A fitted model's guesses for known or invented materials (not first-principles results):

K2Cd3F8 (space group I-4); ML-r2SCAN; vibrational free energy at 200 K 16 meV per atom